Crystal & Theory & Mass density [g/cm^3] \\
\hline
melt-quenched amorphous Sb90Sn6Ga4 & an ML model of a learned potential & 5.74 \\